Surrogate-model predictions

At the ML-estimated HSE06 level, the nearest-neighbour pair of one Ta atom in place of a host Mo atom and the B_Mo substitutional defect in 2H-MoS2 (remark: shallow levels aren't counted) shows a 0/-1 ionization level above the VBM of 0.21 eV.

At the ML-predicted HSE06 level, Mg on the La sublattice adjacent to Sr occupying one La site in hexagonal La2O3 (remark: shallow levels aren't counted) shows a transition level above valence band (0/-2) of 1.01 eV.

According to estimated HSE06, the As_Ge-Cl_Ge complex in Ge-I (remark: shallow levels aren't counted) has a E(+2/+1) − E_VBM of 0.31 eV.

At the ML-estimated HSE06 level, a nearest-neighbor pair of an O_i interstitial and substitutional W on the Al sublattice in sapphire (Al2O3) (remark: shallow levels aren't counted) shows a +3/+1 thermodynamic level (from VBM) of 2.1 eV.